rhombohedral Sc3In3ZrSe8 (R-3m, #166)
functional: ML-r2SCAN+rVV10
12 component of the elastic stiffness tensor in Voigt notation: 20 GPa

monoclinic YAg2Zn2 (C2/m, #12)
functional: ML-r2SCAN
12 component of the elastic stiffness tensor in Voigt notation: 73 GPa

tetragonal Al5Zn15Si8 (P4/mmm, #123)
functional: ML-r2SCAN
12 component of the elastic stiffness tensor in Voigt notation: 67 GPa

orthorhombic Sm4In4PtAu3 (Pnma, #62)
functional: ML-r2SCAN
12 component of the elastic stiffness tensor in Voigt notation: 66 GPa